Output of a DFT surrogate for possibly hypothetical materials (not first-principles results).

crystal & functional & remark & n-type Schottky barrier [eV] \\
\hline
Hf3Si2 contact to GaN(10-10) & ML-r²SCAN with HSE06 band edges & this method failed a lab check & 0.66 \\
Tl on BP(110) & ML-r²SCAN with HSE06 band edges & this method failed a lab check & 1.30 \\
ZrRu contact to c-BN(110) & ML-r²SCAN with HSE06 band edges & this method failed a lab check & 2.91 \\
ZrNi3 contact to CdSe(0001) & ML-r²SCAN with HSE06 band edges & this method failed a lab check & -0.45 \\